Rough figures, taken from calculations and perturbed at random

* h-boron nitride (P6_3/mmc), aluminum–nitrogen complex (Al_B–N_B): approximate HSE06 double donor level (+1/+2) above Ev 0.56 eV
* 4H-silicon carbide (P6_3mc), germanium–vacancy complex (Ge_Si–V_C): approximate HSE06 double donor level (+1/+2) above Ev 1.45 eV